Note: every value here is a machine-learned estimate of the named method's result; none was calculated or measured. Some random noise has been added.

The ML-predicted HSE06 result for the complex binding energy (positive means attraction) for neutral defects of the Sn-Fe pair (Sn_Si–Fe_Ge) in zinc-blende GeSi (an ordered alloy) is 0.23 eV.
The ML-predicted HSE06 data give the binding energy (positive if they attract) (between neutral defects) for an interstitial palladium atom next to magnesium at a substitutional site in Ge as 1.53 eV.
When the Li(i)-F(i) complex in zinc-blende SiGe (F-43m, modeled as an ordered alloy) is treated with ML-predicted HSE06, the association energy (energy cost of separating the pair) for neutral defects is 1.08 eV.
Property: binding energy (positive if they attract) (between neutral defects); system: the Ta_{Ge}-Zr_{Ge} complex in zinc-blende SiGe (No. 216, an ordered alloy); ML-predicted HSE06 value: 1.07 eV.
Next is the Ag(001)/ZrO2(101) (tetragonal zirconia type) junction incorporating 1.3e15 atoms/cm² of chlorine (remark: not checked against measurements), where ML-predicted r²SCAN puts the relaxed interfacial work of separation at 0.3 J/m2.
Result for the Cu(111)/MnP-type NiGe(210) junction incorporating an amount of nitrogen equivalent to 0.21 ML (remark: not checked against measurements), ML-predicted r²SCAN level, separation energy per unit area (after relaxation, impurity kept on the side that minimizes the energy): about 2.00 J/m2.
Method: ML-predicted r²SCAN; property: relaxed adhesion energy (work per area to split the interface, minimized over which surface keeps the impurity); structure: the Ag(001)/In2O3(0001) (corundum type) junction incorporating an amount of oxygen equivalent to 0.85 ML (remark: not checked against measurements); value: about 0.8 J/m2.
ML-predicted HSE06 puts the pairing energy for neutral defects (energy cost of separating the pair) for a pair made of tin at a substitutional site and manganese at a substitutional site (Sn_Si–Mn_Si) in silicon at 0.30 eV.
Entry for S on P's site next to Si on In's site in zinc-blende InP (F-43m): ML-predicted HSE06 binding energy Eb (isolated defects minus complex) for neutral pair from neutral constituents = -0.16 eV.
The E_bind (neutral defects, energy released on pairing) obtained with ML-predicted HSE06 for the As_Zn-Znᵢ complex in zinc-blende ZnS is 2.6 eV.
The ML-predicted r²SCAN relaxed separation energy per unit area for BaO-terminated cubic perovskite-type BaTiO3(001) covered first with 3/4 ML of chlorine and then with Nb(110) (remark: not checked against measurements) is 0.3 J/m2.
Going by ML-predicted r²SCAN, the segregation energy (energy change on moving the dopant from inside the semiconductor to its most stable interface site) for sulfur at a site normally held by Ge at the Ga/Ge(001) interface (remark: an idealized interface) should be -2.62 eV.
ML-predicted HSE06 puts the binding energy (positive if they attract) (between neutral defects) for Al on the W site paired with the Fe interstitial in 2H-tungsten(IV) sulfide at 1.24 eV.
For the Ru/Ge(110) heterointerface hosting interstitial niobium (remark: an idealized interface), the ML-predicted r²SCAN segregation energy (dopant energy at the best interface site minus that inside the semiconductor) is -2.8 eV.
ML-predicted r²SCAN puts the minimum segregation energy (interface minus semiconductor interior, at the most favourable site) for zinc occupying one Si site sitting between the ZrMo2 film and the SiGe(110) surface (remark: an idealized interface) at -1.3 eV.
With the ML-predicted r²SCAN functional, the segregation energy (minimum dopant energy over interface sites minus its energy within the semiconductor) for a single tellurium atom replacing Ge at the interface of Cr3Ge on Ge(111) (remark: an idealized interface) works out to about -2.1 eV.
Note that the ML-predicted HSE06 binding energy (positive if they attract) (between neutral defects) for the Li–Hf complex (Li_i–Hf_i) in cubic Sc2O3 is -0.54 eV.
For Sb_O-Feᵢ in beta-Ga₂O₃ (C2/m, no. 12), we find the ML-predicted HSE06 binding energy (positive if they attract) (between neutral defects) to be 1.1 eV.
